Estimates, from a fitted model

Columns: ML-estimated bulk modulus K [GPa]; ML-estimated formation enthalpy [eV/atom]; ML-estimated fusion temperature [K]; ML-estimated Debye temperature θ_D [K]
RbCoF4, 43.0, -2.5, 970, 306
Bi10Mg3W3O27, 83, -1.8, 1300, 295
Co2(FeSi)3, 202, -0.39, 1600, 562
TiB4, 239, -0.59, 2700, 1163
KInS2O8, 28.0, -1.8, 1100, 324
LaLuTeI3Cl, 22.2, -1.8, 1100, 138
NiGeSb2, 87, -0.21, 890, 264
Sb2O, 52, -0.70, 900, 228
KSmSe2, 37.8, -2.0, 1700, 230
CaSrO2, 101, -3.2, 2700, 506
BaMg2Te2, 33.3, -1.2, 1500, 200
SmOSc5, 71, -1.0, 1600, 332
SnZr0.6Rh5.4S8, 133, -0.66, 1400, 323
YbCa2Sb2, 42.9, -1.2, 1700, 224
Si25Ge9 (P-3), 89, -0.05, 1400, 511
RbAs2La, 32.8, -1.0, 1400, 199